These calculated values have been blurred a little, so none is exact

β-Si3N4 (space group P63/m), substitutional Si on the N sublattice beside B in place of one Si atom by approximate HSE06 (remark: B_Si–Si_N can rearrange into a lower defect) -> thermodynamic charge transition level (+2/+1) from the valence band 1.57 eV
4H-SiC, B at a site normally held by Si as a nearest neighbour of an interstitial F atom by approximate HSE06 (remark: B_Si–F_i can rearrange into a lower defect) -> location of ε(0/-2) above the valence band edge 2.41 eV
ferroelectric orthorhombic HfO2, Mg_Hf-Zr_Hf pair by approximate HSE06 (remark: the host may rearrange around Mg_Hf–Zr_Hf(+1)) -> transition level above valence band (+1/0) 0.52 eV
zinc-blende GaAs (space group F-43m), O on the As sublattice with substitutional B on the Ga site as its nearest neighbour by approximate HSE06 -> +1/-1 level, VBM-referenced 0.36 eV
α-Al2O3 (space group R-3c), Ga on the Al site next to Hf in place of one Al atom by approximate HSE06 -> reaction energy gain for Ga_Al(0) + Hf_Al(-1) → Ga_Al–Hf_Al(-1) 2.09 eV
quartz-type GeO2, V_Ge-H_i pair by approximate HSE06 (remark: v_Ge–H_i(-3) may not be converged; v_Ge–H_i can rearrange into a lower defect) -> thermodynamic -1/-3 level above the valence band 3.9 eV
rock-salt MgO, Sc on the Mg site next to Ti on the Mg site by approximate HSE06 -> fixed-charge binding energy for Sc_Mg(+1) + Ti_Mg(+2) → Sc_Mg–Ti_Mg(+3) -1.19 eV
cubic diamond (C), substitutional boron on the carbon sublattice next to a carbon vacancy by approximate HSE06 -> binding energy (positive if they attract) (B_C(-1) + v_C(+2) → B_C–v_C(+1)) 3.09 eV
wurtzite GaN, nearest-neighbor pair of an extra, interstitial H atom and substitutional Si on the Ga sublattice by approximate HSE06 -> complex binding energy for total charge 0 1.03 eV
silicon, C on the Si sublattice in the first coordination shell of the Pt-on-Si substitution by approximate HSE06 -> binding energy (attraction positive) for C_Si(0) + Pt_Si(0) → C_Si–Pt_Si(0) 0.39 eV
hexagonal La2O3, F_O-Zr_La pair by approximate HSE06 (remark: a level of F_O(0) may be missing) -> defect-pair binding energy for F_O(0) + Zr_La(-1) → F_O–Zr_La(-1) 0.36 eV
BeO (space group P63mc), migration of interstitial Sb, wurtzite, charge +3 by approximate HSE06 (remark: In r2SCAN a form with the displaced host atom further from the guest, or the host further rearranged, lies up to 0.1 eV below the lowest compact form) -> migration energy (in all three dimensions) 2.17 eV